# Machine-learning estimates for real and hypothetical materials

Calculations on the a-Si0.9Y0.1O1.95/InGaP2 heterojunction with ML-r²SCAN with hybrid band edges (remark: a learned potential made the glass; this method failed a lab check) yield an electron barrier of 3.7 eV.
With ML-r²SCAN with hybrid band edges, we obtain for the a-Ca0.7Ta0.3O1.45/GaN heterojunction (remark: a learned potential made the glass; this method failed a lab check) an electron barrier of 1.6 eV.
With ML-r²SCAN with hybrid band edges, we obtain for the a-Tm0.5P0.5O1.22N0.52/GaN heterojunction (remark: a learned potential made the glass; this method failed a lab check; 4f levels left out) an electron barrier of 2.9 eV.
Calculations on the a-Zn0.6Dy0.4O0.73N0.31/4H-SiC heterojunction with ML-r²SCAN with hybrid band edges (remark: a learned potential made the glass; this method failed a lab check; 4f levels left out) yield an electron barrier of -1.2 eV.
Calculations on the a-Ge0.6Si0.4O2/Ge heterojunction with ML-r²SCAN with hybrid band edges (remark: a learned potential made the glass; this method failed a lab check) yield an electron barrier of 2.5 eV.
With ML-r²SCAN with hybrid band edges, we obtain for the a-Y0.6Al0.4O1.5/Ge heterojunction (remark: a learned potential made the glass; this method failed a lab check) an electron barrier of 2.8 eV.
With ML-r²SCAN with hybrid band edges, we obtain for the a-Ge0.6Ba0.4O1.8/4H-SiC heterojunction (remark: a learned potential made the glass; this method failed a lab check) an electron barrier of 0.3 eV.
Calculations on amorphous Nb0.8Y0.2O2.3 on Si with ML-r²SCAN with hybrid band edges (remark: a learned potential made the glass; this method failed a lab check) yield an electron barrier of 0.3 eV.
With ML-r²SCAN with hybrid band edges, we obtain for amorphous Lu0.5Si0.5O1.5N0.17 on 4H-SiC (remark: a learned potential made the glass; this method failed a lab check) an electron barrier of 1.5 eV.
Calculations on the a-La0.9Y0.1O1.5/SiGe3 heterojunction with ML-r²SCAN with hybrid band edges (remark: a learned potential made the glass; this method failed a lab check) yield an electron barrier of 2.4 eV.
Calculations on the a-Hf0.8Sc0.2O1.9/GaSb heterojunction with ML-r²SCAN with hybrid band edges (remark: a learned potential made the glass; this method failed a lab check) yield an electron barrier of 2.3 eV.
Calculations on the a-N2Zr2O9/WS2 monolayer heterojunction with ML-r²SCAN with hybrid band edges (remark: a learned potential made the glass; this method failed a lab check) yield an electron barrier of 0.6 eV.
Calculations on the a-Al2Si2O7/Si heterojunction with ML-r²SCAN with hybrid band edges (remark: a learned potential made the glass; this method failed a lab check) yield an electron barrier of 2.3 eV.
Calculations on the a-Al2Ba2O5/InGaAs2 heterojunction with ML-r²SCAN with hybrid band edges (remark: a learned potential made the glass; this method failed a lab check) yield an electron barrier of 2.7 eV.
Calculations on the a-Pr2Ti2O7/GaN heterojunction with ML-r²SCAN with hybrid band edges (remark: a learned potential made the glass; this method failed a lab check; 4f levels left out) yield an electron barrier of 1.3 eV.
With ML-r²SCAN with hybrid band edges, we obtain for the a-Si0.8Y0.2O1.16N0.5/4H-SiC heterojunction (remark: a learned potential made the glass; this method failed a lab check) an electron barrier of 2.0 eV.